Machine-learning estimates for real and hypothetical materials

With ML-r2SCAN meta-GGA, we obtain for amorphous SiO2/HfO2 with an oxide layer of 50% Y and 50% Be (remark: a learned potential made the glass; this method failed a lab check; the HfO2 is largely crystalline) a threshold shift of -0.199 V.
With ML-r2SCAN meta-GGA, we obtain for amorphous SiO2/HfO2 with an oxide layer of 75% Ge and 25% Ti (remark: a learned potential made the glass; this method failed a lab check; the HfO2 is largely crystalline) a threshold shift of -0.070 V.
Calculations on the a-SiO2/a-HfO2 interface with Mo–Zr oxide interlayer (cation ratio 75:25) with ML-r2SCAN meta-GGA (remark: a learned potential made the glass; this method failed a lab check; the HfO2 is largely crystalline) yield a threshold shift of -0.212 V.
With ML-r2SCAN meta-GGA, we obtain for the a-SiO2/a-HfO2 interface with Sn–Zr oxide interlayer (cation ratio 75:25) (remark: a learned potential made the glass; this method failed a lab check; the HfO2 is largely crystalline) a threshold shift of -0.057 V.
Calculations on a-SiO2/ThO_x/a-HfO2 (10.9×10¹⁴ Th atoms/cm² in the interlayer) with ML-r2SCAN meta-GGA (remark: a learned potential made the glass; this method failed a lab check; the HfO2 is largely crystalline) yield a threshold shift of -0.413 V.
Calculations on the a-SiO2/a-HfO2 interface with Sc–Ra oxide interlayer (cation ratio 75:25) with ML-r2SCAN meta-GGA (remark: a learned potential made the glass; this method failed a lab check; the HfO2 is largely crystalline) yield a threshold shift of -0.479 V.
With ML-r2SCAN meta-GGA, we obtain for the a-SiO2/a-HfO2 interface with Be–Pr oxide interlayer (cation ratio 75:25) (remark: a learned potential made the glass; this method failed a lab check; the HfO2 is largely crystalline) a threshold shift of -0.154 V.
Calculations on the a-SiO2/a-HfO2 interface with Dy–B oxide interlayer (cation ratio 75:25) with ML-r2SCAN meta-GGA (remark: a learned potential made the glass; this method failed a lab check; the HfO2 is largely crystalline) yield a threshold shift of -0.310 V.